These calculated values have been blurred a little, so none is exact.

With approximate HSE06 hybrid DFT, the Eb for neutral pair from neutral constituents (positive = bound) for the Si-C pair (SiGa–CN) in GaN is 3.72 eV.
The approximate r2SCAN meta-GGA functional places the 3D migration barrier for Cu hopping between interstitial positions in fluorite-type CaF2 (charge state +2, unpaired electrons: 1) at 2.3 eV.
Approximate r2SCAN meta-GGA puts the energy at the top of the highest solute-atom jump for diffusion of N-site As via N vacancies in orthorhombic Si2N2O (charge state +1) (remark: The program warned of excitonic_instability at the lowest form or on the highest hop, so an electronic state may not be the lowest; At the highest saddle the closed shell isn't the lowest electronic state) at about 3.51 eV.
At the approximate r2SCAN meta-GGA level, the free energy of solute segregation to grain boundaries for palladium in molybdenum at 900 K is about -1.22 eV.
The predicted band offset CBM(Al0.4375Ga0.5625P) − CBM(Al0.1875Ga0.8125P) for the junction between Ga0.8125Al0.1875P and Ga0.5625Al0.4375P, strained to GaAs0.1875P0.8125 (001), using approximate HSE06 + SOC, is -0.5 eV.
The approximate r2SCAN+rVV10 with HSE06 band edges number for the band offset VBM(HfNI) − VBM(In2Se3-oct) of the 2D heterostructure In2Se3-oct/HfNI (remark: unreliable, as it has next to no gap; this method failed a lab check: barrier for holes) is 0.6 eV.
